# Output of a DFT surrogate for materials that may not exist

[ML-r2SCAN on a learned potential's paths] Mo8Zr7ThBa8O48 (space group P-31c, #163), migration of the oxygen vacancy, ion charge: -2, path: the easiest: activation barrier for hopping = 0.94 eV
[ML-r2SCAN on a learned potential's paths] Ga4P3N (space group P-43m, #215), nitrogen diffusing interstitially, path: the easiest: activation barrier for hopping = 1.71 eV
[ML-HSE06 on a learned potential's paths] Tl2UO4 (space group I4/mmm), Tl migration by the interstitial mechanism, charge: 1, path: the easiest: activation barrier for hopping = 0.24 eV
[ML-HSE06 on a learned potential's paths] KF (space group F-43m), F migration by the interstitial mechanism, charge: -1, path: the easiest: activation barrier for hopping = 0.20 eV